A fitted model's guesses (not simulated directly):

We ran ML-r²SCAN+rVV10 with HSE06 band edges on rhombohedral InGaZnO₄ (11-20) with a SnSe (100) (Pnma) overlayer and found that its band offset VBM(SnSe) − VBM(InGaZnO₄) is 2.4 eV. We ran ML-HSE06 + SOC on the CdSe/In₀.₅Al₀.₅As₀.₅Sb₀.₅ interface on a (001) GaSb substrate (remark: this method failed a lab check) and found that its band offset VBM(CdSe) − VBM(In₀.₅Al₀.₅As₀.₅Sb₀.₅) is -1.0 eV. We ran an ML model of the study of adsorption in HSE06+D4 (starting from r²SCAN's structures) on the monoclinic AuNi₂CuAlSc₈ (010) surface (#8) and found that its sulfur adsorption energy E_ads at the HSE06-D4 level is -3.9 eV. When Cu(111) on HfSiO4(100) (zircon structure) is calculated with ML-r²SCAN+rVV10 (remark: this method failed a lab check), the ideal work of separation (W_sep) is 0.8 J m⁻². We ran ML-r²SCAN+rVV10 on tetragonal AlHg₂AgS₄ (#121) and found that its formation energy is -0.5 eV atom⁻¹. We ran ML-r2SCAN meta-GGA on a film of BaSb on ZrO₂, interfacial oxygen 4.5 nm⁻² (remark: a learned potential made the glass) and found that its unrelaxed W_sep is 2.8 J m⁻². When CrC3N3H6S6 (R-3) is calculated with ML-r²SCAN+rVV10, the conduction-band effective mass is 3 m₀. We ran ML-r²SCAN+rVV10 on rhombohedral CaSbAs (#160) and found that its bulk modulus K is 45 GPa. We ran ML-r²SCAN+rVV10 on the single-layer PtTe₂/Sn (101) interface and found that its unrelaxed work of adhesion is 0.5 J m⁻². We ran ML-DD-RSH-CAM on a N_O center in trigonal SnSrTeO₆ (#149) (remark: further charges may be stable) and found that its (+1/0) CTL above the VBM is 2.7 eV. When triclinic SnMg₂Sr₃GeH₄N₆ (#2) is calculated with ML-r²SCANh, the high-frequency dielectric constant is 4.4. We ran ML-r²SCAN+rVV10 on tetragonal SrAu₂O₄ (112) on cubic ThO₂ (110) (remark: this method failed a lab check) and found that its separation work is 1.9 J m⁻². When monoclinic ZrNa₂S₃ (#12) is calculated with ML-HSE06 hybrid DFT, the predicted bandgap is 2.7 eV. When N on O's site in Sr2YTaO6 (P21/c) is calculated with ML-HSE06 hybrid DFT (remark: further charges may be stable), the acceptor ionization energy (0/−1) is 2.2 eV. We ran ML-r2SCAN meta-GGA on tetragonal In₂Pt₈As (#123) (remark: without LO-TO splitting) and found that its highest optical phonon frequency at Γ is 224 cm-1. We ran ML-r²SCAN+rVV10 on glassy Sb₄₉Se₃₄Te₁₇ (remark: a learned potential made the glass) and found that its mass density is 5.6 g cm⁻³.